A fitted model's guesses for materials that may not exist (not calculations):

Formula & Space group & System & Theory & Remark & Result \\
\hline
tungsten(100) (Im-3m) deposited on barium hydride iodide (001) (P4/nmm) & - & - & ML-r2SCAN+rVV10 & this method failed a lab check & interface separation energy 0.79 J/m² \\
EuLi₂GeS₄ (103) & I-42m, no. 121 & from the bulk band edges & ML-r²SCAN & - & valence band maximum below the vacuum level 4.02 eV \\
MgHfS3 & C2/m & - & ML-r²SCAN & - & effective mass of a hole (m*h) 0.88 m_0 \\
Pd in Al at 900 K & - & - & ML-r²SCAN & - & Gibbs energy of GB segregation -0.36 eV \\
amorphous C58H34Si8 at 1.890 g/cm³ & - & - & ML-r2SCAN+rVV10 & a learned potential made the glass & elastic modulus (E) 111 GPa \\
cadmium telluride/Zn₀.₁₈₇₅Cd₀.₆₈₇₅Mg₀.₁₂₅Te (substrate: CdTe(001)) & - & - & ML-HSE06+SOC & this method failed a lab check & valence band offset Ev(first layer) − Ev(second layer) 0.04 eV \\
AgLaBaSeO₂ & Cmcm, no. 63 & - & ML-HSE06 & - & high-frequency dielectric constant ε∞ 5.04 \\
pentamolybdenum trisilicide (110) (I4/mcm) deposited on lead(II) oxide (100) (Pbcm) & - & - & ML-r2SCAN+rVV10 with HSE06 band edges & this method failed a lab check & electron barrier height 0.58 eV \\
In₀.₁₈₇₅Al₀.₁₂₅Ga₀.₆₈₇₅As/Al₀.₈₇₅Ga₀.₁₂₅As₀.₂₅Sb₀.₇₅ (substrate: InP(001)) & - & - & ML-HSE06+SOC & this method failed a lab check & valence band offset Ev(first layer) − Ev(second layer) -0.25 eV \\
70.1SiO₂-14.9Al₂O₃-14.9La₂O₃ glass (mol%) & - & - & ML-r²SCAN & a learned potential made the glass & energy of formation (E_form) -3.17 eV per atom \\
Zr₄AlN₃ (10-12) & P6₃/mmc, no. 194 & - & ML-PBEsol & - & vacuum work function 3.12 eV \\
FeSe2 & Pnnm & Br on Se's site, in the growth that favours it most & ML-r2SCAN with HSE06 band edges & further charges may be stable & E_form (EF at midgap) 2.29 eV \\
lanthanum oxyfluoride (001) (P4/nmm) deposited on molybdenum trioxide (100) (Pnma) & - & - & ML-r2SCAN+rVV10 & this method failed a lab check & interface separation energy 0.45 J/m² \\
Cr7HfTa16O48 & Fmmm & - & ML-r2SCANh & - & estimated E_gap 0.52 eV \\
NbMoSi & Pnma & - & ML-r²SCAN & - & estimated E_gap 0.00 eV \\
Ga₂Sr₃As₄ (110) & C2/c, no. 15 & from the bulk band edges & ML-r2SCAN+rVV10 & - & valence band maximum below the vacuum level 3.52 eV \\
Tl₂TiTeBrF₁₁ & I-4, no. 82 & - & ML-r2SCAN+rVV10 & - & ΔEf -2.45 eV per atom \\
K₂SiAs₂ & Ibam, no. 72 & - & ML-r2SCAN+rVV10 & - & isotopically pure average lattice thermal conductivity at 300 K (r2SCAN, BTE) 1.89 W m-1 K-1 \\
In₀.₁₂₅Al₀.₈₇₅Sb/ZnS₀.₃₇₅Se₀.₆₂₅ (substrate: Ge(110)) & - & - & ML-HSE06+SOC & this method failed a lab check & valence band offset Ev(first layer) − Ev(second layer) 2.02 eV \\
CdMgNaSbTe & P3m1, no. 156 & - & ML-r2SCAN+rVV10 & - & shear modulus 17.3 GPa \\
PbY & P4/mmm, no. 123 & - & ML-PBEsol+SOC & - & electron-phonon resistivity at 300 K 26.1 μΩ·cm \\
amorphous Sc44H23Na16N17 at 1.703 g/cm³ & - & - & ML-r2SCAN+rVV10 & a learned potential made the glass & formation energy relative to the pure elements -0.84 eV per atom \\
FeCrMnSrO₆ & P-1, no. 2 & - & ML-r2SCANh & - & low-frequency dielectric constant 15.4 \\
Ca₃P₄ & Fdd2, no. 43 & - & ML-r2SCAN+rVV10 & - & ΔEf -1.14 eV per atom \\